Machine-learning estimates, not calculations

Compound  Method  Remark  Interface separation energy [J m-2]
Pt(001) on a Pd<sub>2</sub>Si(0001) (Fe2P type) substrate  ML-predicted r²SCAN+rVV10  this method has passed no lab check, and failed one on pairs that react  3.85